| crystal | method | remark | E-modulus [GPa] |
|---|---|---|---|
| SbTeSe glass (atomic ratio Sb:Te:Se = 17:72:11) | ML-r2SCAN+rVV10 | a learned potential made the glass | 20.0 |
| amorphous Zr60Si40 oxynitride with 22% N | ML-r2SCAN+rVV10 | a learned potential made the glass | 124 |
| Zn21.7In12.4Ga10.2O55.7 glass | ML-r2SCAN+rVV10 | a learned potential made the glass | 99 |
| TaBN glass (atomic ratio Ta:B:N = 69:18:13) | ML-r2SCAN | a learned potential made the glass; the modulus is about 15% above a fully relaxed glass's | 229 |
| In30.51Si3.39W3.01Mg0.75O62.34 glass | ML-r2SCAN+rVV10 | a learned potential made the glass | 98 |
| amorphous B59Ba23Si18 oxide | ML-r2SCAN+rVV10 | a learned potential made the glass | 42.8 |
| SiBC3.263 glass (ρ = 1.640 g/cm³) | ML-r2SCAN+rVV10 | a learned potential made the glass | 114 |
| GePTe glass (atomic ratio Ge:P:Te = 57:17:26) | ML-r2SCAN+rVV10 | a learned potential made the glass | 46.3 |
| Al14.9Zr14.1Sr12.3La2.6O34.8N21.3 glass | ML-r2SCAN+rVV10 | a learned potential made the glass | 99 |
| Al31.4Ta4.2Ge2.3O62.1 glass | ML-r2SCAN+rVV10 | a learned potential made the glass | 151 |
| GeAsSe glass (atomic ratio Ge:As:Se = 45:28:27) | ML-r2SCAN+rVV10 | a learned potential made the glass | 40.6 |
| In22.7Si9Zn5.9Hf1.6O60.9 glass | ML-r2SCAN+rVV10 | a learned potential made the glass | 98 |
| SrSiH glass (atomic ratio Sr:Si:H = 25:66:9, ρ = 2.246 g/cm³) | ML-r2SCAN+rVV10 | a learned potential made the glass | 67 |
| Si24.2Al7.9Zn6.7B2.9O32.7N25.7 glass | ML-r2SCAN+rVV10 | a learned potential made the glass | 139 |
| amorphous La62Sc38 oxide | ML-r2SCAN+rVV10 | a learned potential made the glass | 93 |
| amorphous C65Si35 at 2.440 g/cm³ | ML-r2SCAN+rVV10 | a learned potential made the glass | 208 |
| amorphous Se94Ti6 oxynitride with 35% N | ML-r2SCAN+rVV10 | a learned potential made the glass | 36.9 |
| B23.3Hf9.1Mg9.1O50.9N7.6 glass | ML-r2SCAN+rVV10 | a learned potential made the glass | 93 |
| Si28.5Hf11.6O19.2N40.7 glass | ML-r2SCAN+rVV10 | a learned potential made the glass | 174 |
| Ta13W8.5Ge3.7Ti3.1O71.7 glass | ML-r2SCAN+rVV10 | a learned potential made the glass | 62 |
| InSiSeS glass (atomic ratio In:Si:Se:S = 8:13:62:17) | ML-r2SCAN+rVV10 | a learned potential made the glass | 14.1 |
| amorphous Co86B12P2 | ML-r2SCAN | a learned potential made the glass; the modulus is about 15% above a fully relaxed glass's | 164 |
| glassy CoFeB (atomic ratio Co:Fe:B = 61:15:24) | ML-r2SCAN | a learned potential made the glass; the modulus is about 15% above a fully relaxed glass's | 189 |
| Si29.6Bi4.4O65.9 glass | ML-r2SCAN+rVV10 | a learned potential made the glass | 59 |
| glassy FeCoTiTa (atomic ratio Fe:Co:Ti:Ta = 35:32:18:15) | ML-r2SCAN | a learned potential made the glass; the modulus is about 15% above a fully relaxed glass's | 142 |
| SnGeSb glass (atomic ratio Sn:Ge:Sb = 11:9:80) | ML-r2SCAN+rVV10 | a learned potential made the glass | 34.8 |
| Al17.1Te14.1Y5.9O62.8 glass | ML-r2SCAN+rVV10 | a learned potential made the glass | 81 |
| Zr23.1Si7.5B3.4O66.1 glass | ML-r2SCAN+rVV10 | a learned potential made the glass | 111 |
| glassy FeMoP (atomic ratio Fe:Mo:P = 81:5:14) | ML-r2SCAN | a learned potential made the glass; the modulus is about 15% above a fully relaxed glass's | 147 |
| amorphous Ga55In45 oxide | ML-r2SCAN+rVV10 | a learned potential made the glass | 113 |
| amorphous Ta72Al14N14 oxide | ML-r2SCAN+rVV10 | a learned potential made the glass | 89 |
| amorphous Hf63Ta23Zr8Al6 oxide | ML-r2SCAN+rVV10 | a learned potential made the glass | 137 |